Machine-learning estimates for materials that may not exist (not simulated directly):

When ZnRh<sub>2</sub>Se<sub>4</sub> (Fd-3m, #227) is calculated with ML-r2SCAN+rVV10, the bulk modulus is 100 GPa.
We ran ML-r2SCAN+rVV10 on YH<sub>2</sub> (111) on top of ZnO (11-20) (remark: this method failed a lab check) and found that its work of separation is 1.9 J/m².
When C<sub>18</sub>H<sub>12</sub>O<sub>4</sub>Cr<sub>4</sub> (P-1, #2) is calculated with ML-r2SCAN+rVV10, the hole mass is 26 m_e.
When amorphous Se27Te73 is calculated with ML-r2SCAN+rVV10 (remark: a learned potential made the glass), the formation energy is 0.1 eV/atom.
When TaWReBe (F-43m, #216) is calculated with ML-r²SCAN, the energy of formation is 0.0 eV/atom.
When the junction between Al<sub>0.125</sub>Ga<sub>0.875</sub>As<sub>0.9375</sub>P<sub>0.0625</sub> and Al<sub>0.0625</sub>Ga<sub>0.9375</sub>As on GaAs(001) is calculated with ML-HSE06 with spin–orbit coupling (remark: this method failed a lab check), the hole barrier from the first layer into the second is -0.1 eV.
When La<sub>4</sub>Ag<sub>3</sub>Ir (Pmm2, #25) is calculated with ML-r²SCAN, the predicted band gap is 0.0 eV.
We ran ML-r²SCAN on (Mo,Sc)O<sub>x</sub>-inserted amorphous SiO<sub>2</sub>/HfO<sub>2</sub> (inserted cations: 75% Mo, 25% Sc) (remark: a learned potential made the glass; this method failed a lab check; the HfO2 is largely crystalline) and found that its threshold shift is -0.20 V.
We ran ML-r2SCAN+rVV10 on Li<sub>3</sub>Ca<sub>2</sub>PaS<sub>6</sub> (P1, #1) (at 300 K) and found that its isotopically pure lattice thermal conductivity is 1.9 W/(m K).
When InAlSe<sub>3</sub> (21-34) (R3, #146) is calculated with ML-r²SCAN, the surface energy is 0.3 J/m2.
When ZnAl<sub>2</sub>HfN<sub>4</sub> (110) (I-4, #82) is calculated with ML-r²SCAN, the surface energy is 2.1 J/m2.
We ran ML-r²SCAN on RhPd<sub>4</sub>In<sub>5</sub> (P4/mmm, #123) and found that its predicted band gap is 0.0 eV.
We ran ML-r2SCAN+rVV10 on Mn<sub>2</sub>FeCr<sub>3</sub>O<sub>8</sub> (R-3m, #166) (remark: without LO-TO splitting) and found that its top optical phonon is 665 cm-1.
We ran ML-r2SCAN+rVV10 on Si-ended Ti<sub>3</sub>SiC<sub>2</sub> (0001) (312 MAX structure) with an Al (111) overlayer (remark: this method failed a lab check) and found that its work of separation is 2.3 J/m².
We ran ML-r2SCAN with HSE06 band edges on CrSi deposited on F-terminated diamond (111) (remark: this method failed a lab check) and found that its electron barrier is 0.8 eV.
We ran ML-r²SCAN on TiRh3 on Si(110), with segregated In and found that its interface energy is -0.8 J/m².
We ran ML-HSE06 with spin–orbit coupling on the junction between In<sub>0.4375</sub>Ga<sub>0.5625</sub>As<sub>0.375</sub>Sb<sub>0.625</sub> and In<sub>0.5625</sub>Al<sub>0.4375</sub>As<sub>0.1875</sub>Sb<sub>0.8125</sub> on In<sub>0.49</sub>Ga<sub>0.51</sub>As(001) (remark: this method failed a lab check) and found that its hole barrier from the first layer into the second is 0.0 eV.
When Ga4SiO8 (C2/m) is calculated with ML-HSE06, the electronic permittivity is 3.4.
When Ti<sub>3</sub>Cu<sub>4</sub> deposited on Ga<sub>2</sub>AsSb (110) is calculated with ML-r²SCAN, the interface energy is -0.1 J/m².
We ran ML-HSE06 on LiAs2O5 (C2/m) and found that its electronic permittivity is 3.3.
When amorphous Al88La12 oxide is calculated with ML-HSE06 (remark: a learned potential made the glass), the predicted gap with tail states is 5.3 eV.
We ran ML-r²SCAN on LaAg<sub>5</sub>Al<sub>2</sub> (Immm, #71) and found that its shear modulus is 25 GPa.
We ran ML-r2SCAN+rVV10 on monolayer WSi2N4 on Ag(110) and found that its unrelaxed work of separation is 0.4 J/m².
We ran ML-r²SCAN on lanthanum oxynitrate (Aem2, #39) and found that its bulk modulus is 57 GPa.
When chromium gallium carbide (10-11) (R3m, #160) is calculated with ML-r2SCAN+rVV10, the work function is 4.5 eV.
When RbMn<sub>4</sub>Se<sub>8</sub> (R-3m, #166) is calculated with ML-r²SCAN, the shear modulus is 10 GPa.
When the junction between β-Al<sub>1.25</sub>In<sub>0.25</sub>Ga<sub>0.5</sub>O<sub>3</sub> and β-Al<sub>0.5</sub>In<sub>0.25</sub>Ga<sub>1.25</sub>O<sub>3</sub> on β-Al<sub>0.5</sub>Ga<sub>1.5</sub>O<sub>3</sub>(010) is calculated with an ML model of a dielectric-dependent hybrid with spin–orbit coupling (remark: this method failed a lab check), the electron barrier from the first layer into the second is -0.5 eV.
We ran ML-r2SCAN+rVV10 on the Nb<sub>2</sub>CuSe<sub>4</sub> homobilayer (remark: this method failed a lab check) and found that its work of separation is 0.40 J/m².
When Ga and Ti on each other's sites in Ti<sub>2</sub>VGaPt<sub>4</sub> (P4<sub>2</sub>/mnm, #136) (charge: 0) is calculated with ML-r²SCAN, the energy to exchange two nearby atoms is 0.9 eV.
We ran ML-r2SCAN+rVV10 on Ag and Ge on each other's sites in AgBiGe<sub>2</sub>Se<sub>4</sub> (Cm, #8) (charge: 0) and found that its energy to exchange two nearby atoms is 0.0 eV.
We ran ML-r²SCAN on Ba<sub>3</sub>Sr<sub>3</sub>Al<sub>8</sub>Zn<sub>2</sub> (Cccm, #66) and found that its shear modulus is 25 GPa.
We ran ML-r²SCAN on ScZr<sub>3</sub>C<sub>4</sub> (Pm-3m, #221) (remark: without LO-TO splitting) and found that its top optical phonon is 561 cm-1.